## ZnSe(001) with an AuGa$_{2}$ overlayer
ML-DFT-r2SCAN results
interfacial energy: 0.58 J m⁻²

## Bi$_{3}$Si$_{4}$ in P4$_{2}$/mnm
ML-DFT-r2SCAN results
ΔH$_{f}$: 0.26 eV atom⁻¹

## VFe$_{4}$Ge$_{4}$(001) surface in I4/mmm
ML-RPBE results
ΔE_H (RPBE): -0.16 eV

## PbZr$_{2}$SnSe$_{6}$ in R$\bar{3}$
ML-r2SCANh results
ΔH$_{f}$: -1.18 eV atom⁻¹